Estimated by a model fitted to DFT

compound & symmetry & system & method & result \\
\hline
diamond-cubic Ge & Fd-3m & pair made of a Li interstitial and a F interstitial & ML-HSE06 & binding energy (positive if they attract) (F_i(-1) + Li_i(+1) → F_i–Li_i(0)) 0.55 eV \\
ferroelectric orthorhombic HfO$_2$ & - & pair made of a Fe interstitial and P substituting for O & estimated HSE06 & binding energy (positive if they attract) (P_O(-1) + Fe_i(+2) → P_O–Fe_i(+1)) 1.45 eV \\
monoclinic ordered Hf$_{0.5}$Zr$_{0.5}$O$_2$ & Pc & pair made of Y substituting for Hf and Li substituting for Zr, atomically ordered alloy & estimated HSE06 & binding energy (positive if they attract) (between neutral defects) 1.18 eV \\
β-Ga$_2$O$_3$ & C2/m & pair made of a K interstitial and In substituting for Ga & surrogate HSE06 & binding energy (positive if they attract) (In_Ga(0) + K_i(+1) → In_Ga–K_i(+1)) 0.06 eV \\
sinoite (Si$_2$N$_2$O) & - & pair made of W substituting for Si and S substituting for O & ML-predicted HSE06 & binding energy (positive if they attract) (S_O(0) + W_Si(0) → S_O–W_Si(0)) 0.83 eV \\
bixbyite In$_2$O$_3$ & Ia-3 & pair made of a H interstitial and Y substituting for In & ML-predicted HSE06 & binding energy (positive if they attract) (Y_In(0) + H_i(+1) → Y_In–H_i(+1)) 0.1 eV \\
rutile GeO$_2$ & - & pair made of a Li interstitial and Mo substituting for Ge & ML-HSE06 & binding energy (positive if they attract) (between neutral defects) 0.24 eV \\
3C-SiC & - & pair made of Cl substituting for C and As substituting for Si & ML-estimated HSE06 & binding energy (positive if they attract) (Fermi level at mid-gap) -0.41 eV \\
theta-Al$_2$O$_3$ & C2/m & pair made of Zn substituting for Al and Ni substituting for Al & ML-HSE06 & binding energy (positive if they attract) (Ni_Al(-1) + Zn_Al(-1) → Ni_Al–Zn_Al(-2)) -0.43 eV \\
monoclinic InGaZnO$_4$ & P2/m & pair made of antisite Ga on the Zn sublattice and B substituting for Zn, atomically ordered alloy & ML-HSE06 & binding energy (positive if they attract) (Fermi level at the valence band's top) -0.24 eV \\
2H-WSe$_2$ & - & pair made of a Mn interstitial and Ca substituting for W & ML-HSE06 & binding energy (positive if they attract) (Ca_W(-1) + Mn_i(+2) → Ca_W–Mn_i(+1)) 2.37 eV \\
diamond cubic Si & - & pair made of a Ni interstitial and a Cu interstitial & ML-estimated HSE06 & binding energy (positive if they attract) (Cu_i(+1) + Ni_i(0) → Cu_i–Ni_i(+1)) 0.12 eV \\
cubic C & Fd-3m & pair made of an O interstitial and a S substitutional & ML-estimated HSE06 & binding energy (positive if they attract) (between neutral defects) 4.39 eV \\
wurtzite ZnO & - & pair made of a Cu interstitial and C substituting for Zn & ML-HSE06 & binding energy (positive if they attract) (C_Zn(+2) + Cu_i(+2) → C_Zn–Cu_i(+4)) -0.77 eV \\
zinc-blende GaAs & F-43m & pair made of a Cr interstitial and P substituting for As & ML-HSE06 & binding energy (positive if they attract) (P_As(0) + Cr_i(0) → P_As–Cr_i(0)) 0.2 eV \\
tetragonal SrTiO3 & I4/mcm & Hf on Sr's site next to Hf on Ti's site & ML-predicted HSE06 & binding energy (positive if they attract) (Hf_Sr(0) + Hf_Ti(0) → Hf_Sr–Hf_Ti(0)) 0.01 eV \\
h-BN & - & pair made of Sn substituting for B and Sn substituting for B & ML-predicted HSE06 & binding energy (positive if they attract) (between neutral defects) 1.43 eV \\
α-quartz SiO$_2$ & - & pair made of a Li interstitial and P substituting for Si & surrogate HSE06 & binding energy (positive if they attract) (P_Si(-1) + Li_i(-1) → P_Si–Li_i(-2)) 0.44 eV \\
wurtzite GaN & P6$_3$mc & pair made of In substituting for Ga and Hf substituting for Ga & ML-estimated HSE06 & binding energy (positive if they attract) (Fermi level at mid-gap) 0.02 eV \\
zinc-blende InP & F-43m & pair made of Cd substituting for In and As substituting for In & ML-HSE06 & binding energy (positive if they attract) (As_In(+1) + Cd_In(-1) → As_In–Cd_In(0)) 0.37 eV \\
rutile SnO$_2$ & P4$_2$/mnm & pair made of Si substituting for Sn and Mg substituting for Sn & ML-HSE06 & binding energy (positive if they attract) (Mg_Sn(-1) + Si_Sn(0) → Mg_Sn–Si_Sn(-1)) 0.71 eV \\
2H-WS2 & P63/mmc & Be on W's site next to Y on W's site & ML-predicted HSE06 & binding energy (positive if they attract) (Be_W(-2) + Y_W(-1) → Be_W–Y_W(-3)) -0.02 eV \\
zinc-blende Si$_{0.5}$Ge$_{0.5}$ & F-43m & pair made of S substituting for Ge and N substituting for Si, atomically ordered alloy & estimated HSE06 & binding energy (positive if they attract) (between neutral defects) 2.1 eV \\
sphalerite (ZnS) & - & pair made of Be substituting for Zn and As substituting for S & estimated HSE06 & binding energy (positive if they attract) (As_S(0) + Be_Zn(0) → As_S–Be_Zn(0)) 0.38 eV \\